Machine-learning estimates (not first-principles results):

## Ba2BiTaO6 (space group Fm-3m)
ML-HSE06 results
predicted band gap E_g: 3.61 eV

## Pm-3m VRh3(110) on R-3m Ge4As2Te7(0001)
ML-r2SCAN+rVV10 results
remark: this method failed a lab check
work of separation: 2.83 J/m2

## monoclinic Ca6Nb5 (space group C2/m), (100) slab
an ML model of the study of adsorption in HSE06+D4 (starting from r2SCAN's structures) results
energy of adsorption of CO from the D4-corrected HSE06 hybrid functional: -2.31 eV

## tungsten disilicide (110) contact to 1L-TiS3
ML-r2SCAN+rVV10 with HSE06 band edges results
remark: this method failed a lab check
n-type Schottky barrier height: 0.14 eV

## rhombohedral Na4BeAs2 (space group R-3m)
ML-r2SCAN and r2SCAN+rVV10 results
static relative permittivity: 9.0

## tetragonal BaThN2 (space group P4/nmm), P-on-N substitution (P_N), growth conditions giving the lowest defect formation energy
ML-r2SCAN with HSE06 band edges results
remark: further charges may be stable
defect formation energy at mid-gap: 1.92 eV

## germanium/amorphous Hf0.8Si0.2O1.45P0.36 interface
ML-r2SCAN with hybrid band edges results
remark: a learned potential made the glass; this method failed a lab check
CBO (insulator relative to the semiconductor): 2.32 eV

## rhombohedral diyttrium carbide (0001) deposited on tetragonal bismuth oxyselenide (101), fit 4
ML-r2SCAN+rVV10 with HSE06 band edges results
remark: this method failed a lab check
n-type Schottky barrier height: -0.72 eV

## trigonal Ba2CaSe3 (space group P-3m1)
ML-HSE06 results
electronic part of the relative permittivity (ε_el): 4.82

## SrTi0.5Zr0.5O3/strontium hafnate interface (substrate: NdGaO3(001))
an ML model of a dielectric-dependent hybrid + spin-orbit coupling results
remark: this method failed a lab check
valence-band offset (first layer minus the second layer): 0.23 eV

## orthorhombic TlPdF5 (space group P2_12_12_1), (010) slab
ML-r²SCAN results
valence band maximum below the vacuum level: 8.16 eV

## rhombohedral Ga4C3 (space group R-3m), C self-interstitial (C_i)
ML-r2SCAN with HSE06 band edges results
remark: further charges may be stable
(0/+) donor level above the valence band: 0.74 eV

## platinum ditelluride contact to 1L-PdS2
ML-r2SCAN+rVV10 results
work of separation without relaxation: 0.29 J/m2

## cubic Tc2MnSi (space group Fm-3m), (110) slab
ML-r²SCAN results
hydrogen adsorption energy calculated with the r²SCAN functional: -0.85 eV

## V2PtRh5 (space group I4/mmm), Pt and Rh on each other's sites, charge: 0
ML-r²SCAN results
formation energy of a pair of neighbouring anti-site defects: 0.09 eV

## Cr(110) on TaSi2(10−11) (C40 structure)
ML-r2SCAN+rVV10 results
remark: this method failed a lab check
work of separation: 3.93 J/m2